These calculated values have been blurred a little, so none is exact.

Applied to In on Sn's site next to Zn on Sn's site in rutile SnO2 (P42/mnm) (remark: the host may rearrange around In_Sn–Zn_Sn(0)), approximate HSE06 hybrid DFT gives the binding energy (positive if they attract) (between neutral defects) as about 1.43 eV.
In approximate HSE06 hybrid DFT, the binding energy (positive if they attract) (between neutral defects) associated with Cl on O's site next to a vacancy of Cu in Cu2O (Pn-3m) (remark: the host may rearrange around v_Cu(0)) is 3.72 eV.
The binding energy (positive if they attract) (between neutral defects) for the B_Ge-B_Ge associate in germanium (Ge), according to approximate HSE06 hybrid DFT, is about -0.70 eV.
For the H_i-Ti_Mo associate in 2H-molybdenum(IV) sulfide (P6_3/mmc, No. 194), the approximate HSE06 hybrid DFT binding energy (positive if they attract) (between neutral defects) is 1.9 eV.
Note that the approximate HSE06 hybrid DFT binding energy (positive if they attract) (between neutral defects) for the Mg_Hf-Mg_Hf associate in ferroelectric orthorhombic hafnium dioxide (remark: the host may rearrange around Mg_Hf–Mg_Hf(0); the host may rearrange around Mg_Hf(0)) is 1.90 eV.
In approximate HSE06 hybrid DFT, the binding energy (positive if they attract) (between neutral defects) associated with the V_In-Ga_In associate in cubic indium sesquioxide is 0.1 eV.
For the V_Zn-Cu_Zn associate in zinc(II) oxide (ZnO), the binding energy (positive if they attract) (between neutral defects) at the approximate HSE06 hybrid DFT level of theory is 0.08 eV.
For Ga on Zn's site next to Sn on In's site in InGaZnO4 (P2/m, an ordered alloy), the binding energy (positive if they attract) (between neutral defects) at the approximate HSE06 hybrid DFT level of theory is about -0.3 eV.
We consider Si on N's site next to Si on N's site in β-Si3N4 (P63/m), for which the approximate HSE06 hybrid DFT binding energy (positive if they attract) (between neutral defects) is about 4.78 eV.
The approximate HSE06 hybrid DFT number for the binding energy (positive if they attract) (between neutral defects) of the V_O-Ga_In associate in cubic indium sesquioxide is about 0.08 eV.
The binding energy (positive if they attract) (between neutral defects) obtained with approximate HSE06 hybrid DFT for the As_Si-As_Si associate in elemental silicon (Si) is -0.03 eV.
Modelling the Zr_La-F_O associate in A-lanthanum(III) oxide (remark: a level of F_O(0) may be missing; a level of Zr_La(0) may be missing) with approximate HSE06 hybrid DFT, one finds that the binding energy (positive if they attract) (between neutral defects) is 0.99 eV.
Within the approximate HSE06 hybrid DFT approximation, the binding energy (positive if they attract) (between neutral defects) for the Ca_Ga-Be_Ga associate in gallium(III) nitride (GaN) takes the value 1.2 eV.
Q: What is the approximate HSE06 hybrid DFT binding energy (positive if they attract) (between neutral defects) for the H_i-V_S associate in zinc-blende ZnS? A: 2.37 eV.
Our approximate HSE06 hybrid DFT estimate of the binding energy (positive if they attract) (between neutral defects) for the V_B-Al_B associate in h-boron nitride (P6_3/mmc, No. 194) (remark: Al_B–v_B(0) has rearranged away from the named sites; v_B can rearrange into a lower defect) is 2.81 eV.
The binding energy (positive if they attract) (between neutral defects) obtained with approximate HSE06 hybrid DFT for Mg on Hf's site next to Sr on Hf's site in HfZrO4 (Pc, an ordered alloy) (remark: the host may rearrange around Mg_Hf(0)) is 1.59 eV.
Our approximate HSE06 hybrid DFT estimate of the binding energy (positive if they attract) (between neutral defects) for the Sn_In-Li_Zn associate in indium gallium zinc oxide (InGaZnO4) (P2/m, No. 10, modeled as an ordered alloy) is 2.81 eV.
According to approximate HSE06 hybrid DFT, the binding energy (positive if they attract) (between neutral defects) for As on N's site next to In on Ga's site in wurtzite GaN (P63mc) equals about -0.06 eV.
